Within ML-r2SCAN+U, orthorhombic Ni₃O₅Sn (Pbam, No. 55) is found to have a volume of 10.3 Å³/atom.
Within ML-r²SCAN, monoclinic AlB₄Y (Cm, No. 8) is found to have a magnetic moment of 0.000 μB/atom.
Within ML-r²SCAN, trigonal AlC₂₉NSi₂₉ (P31m, No. 157) is found to have a strongest infrared line's intensity of 8321 km/mol.
monoclinic AgAl₂Zn₂ (C2/m, No. 12) was studied in ML-r²SCAN, where its reflectance (650 nm) equals 75.2 %.
Within ML-r2SCAN with HSE06's shift, amorphous Si66K34 oxide (remark: a learned potential made the glass; this method failed a lab check) is found to have a refractive index at 633 nm of 1.477.
Within ML-r²SCAN, orthorhombic Al₂Au₃Sr (Cmmm, No. 65) is found to have an interband ε2 (2 eV) of 13.5.
tetragonal BaPd₂Si₂ (I4/mmm, No. 139) was studied in ML-r²SCAN, where its vibrational free energy (600 K) equals -175 meV/atom.
Ir (111) bonded to NbN (001) (rock salt structure) was studied in ML-r2SCAN+rVV10 (remark: this method failed a lab check), where its contact angle equals 76 degrees.